Machine-learning estimates, not calculations

We ran ML-r²SCAN+rVV10 on Pm-3m YZn(110) on I4/mcm CuAl2(110) and found that its work of interfacial separation is 2.47 J/m².

We ran ML-r²SCAN+rVV10 on P63/mmc Pt2B (0001) deposited on P-3m1 SiTe2 (0001) and found that its work of interfacial separation is 1.48 J/m².

We ran ML-r²SCAN+rVV10 on Pm-3m TiRu (111) deposited on Pnnm Zr2Se (010) and found that its work of interfacial separation is 3.88 J/m².

When I4/mcm Cr5B3 (001) deposited on C2/c LiTa3O8 (110) is calculated with ML-r²SCAN+rVV10 (remark: this method failed a lab check: work of separation), the work of interfacial separation is 2.44 J/m².

When P63/mcm Hf5Si3 (10-11) deposited on Pm-3m NiAl (110) is calculated with ML-r²SCAN+rVV10, the work of interfacial separation is 3 J/m².

We ran ML-r²SCAN+rVV10 on Fm-3m TiC (100) deposited on I41/amd ZrSiO4 (110) (remark: this method failed a lab check: work of separation) and found that its work of interfacial separation is 0.91 J/m².

We ran ML-r²SCAN+rVV10 on Fm-3m K2Te (111) deposited on P4/nmm AgLaOS (001) and found that its work of interfacial separation is 0.91 J/m².

When P-6m2 ZrTe (10-10) deposited on P-4m2 InGaSb2 (100) [zincblende (110)] is calculated with ML-r²SCAN+rVV10 (remark: this method failed a lab check: work of separation), the work of interfacial separation is 0.31 J/m².

We ran ML-r²SCAN+rVV10 on a film of Zn (0001) on rutile-structured SnO2 (101) (remark: this method failed a lab check: a work of adhesion's change between two substrates) and found that its work of separation (WoS) is 1.35 J/m².

When Fm-3m Pt (111) deposited on Pbca ZnAs (010) is calculated with ML-r²SCAN+rVV10 (remark: this method failed a lab check: work of separation), the work of interfacial separation is 2.71 J/m².

We ran ML-r²SCAN+rVV10 on Pm-3m ScRh3 (111) deposited on Pna21 BeSiN2 (100) (remark: this method failed a lab check: work of separation) and found that its work of interfacial separation is 3.29 J/m².

When Pm-3m Ti3InN (110) deposited on R-3m PtCoO2 (01-12) is calculated with ML-r²SCAN+rVV10, the work of interfacial separation is 4.33 J/m².

When Fm-3m ThN(111) on F-43m InSb(110) is calculated with ML-r²SCAN+rVV10 (remark: this method failed a lab check: work of separation), the work of interfacial separation is 2.02 J/m².

We ran ML-r²SCAN+rVV10 on I4/mcm W2B(101) on I-42d AgInSe2(101) (remark: this method failed a lab check: work of separation) and found that its work of interfacial separation is 2.38 J/m².

We ran ML-r²SCAN+rVV10 on Pnma Sb2S3 (100) deposited on R-3m SnSb2Te4 (0001) and found that its work of interfacial separation is 0.21 J/m².

We ran ML-r²SCAN+rVV10 on Fm-3m Co (110) deposited on Pnma IrSi (011) and found that its work of interfacial separation is 3.79 J/m².

When P-6m2 MoP (10-10) deposited on Fm-3m Al (100) is calculated with ML-r²SCAN+rVV10, the work of interfacial separation is 2.12 J/m².

When Pnma Nb2C (100) deposited on P-421m BaS3 (101) is calculated with ML-r²SCAN+rVV10 (remark: this method failed a lab check: work of separation), the work of interfacial separation is 3.19 J/m².

We ran ML-r²SCAN+rVV10 on Fm-3m BaO (100) deposited on P-1 CaGe2O5 (10-1) and found that its work of interfacial separation is 0.93 J/m².

We ran ML-r²SCAN+rVV10 on Cmcm YGe(111) on Fm-3m Li3Sb(100) (remark: this method failed a lab check: work of separation) and found that its work of interfacial separation is 1.25 J/m².

We ran ML-r²SCAN+rVV10 on I4/mcm Mo2B(001) on P4/mmm CuAu(001) and found that its work of interfacial separation is 4.34 J/m².

When I41/a BaMoO4(001) on P-43m Cu3TaSe4(100) is calculated with ML-r²SCAN+rVV10, the work of interfacial separation is 0.6 J/m².

We ran ML-r²SCAN+rVV10 on P4/nmm ZrSiSe (001) deposited on P63/mmc Tl (10-11) and found that its work of interfacial separation is 0.56 J/m².

We ran ML-r²SCAN+rVV10 on P4/nmm ZrSiSe (001) deposited on P-3m1 CaZn2As2 (10-11) (remark: this method failed a lab check: work of separation) and found that its work of interfacial separation is 0.39 J/m².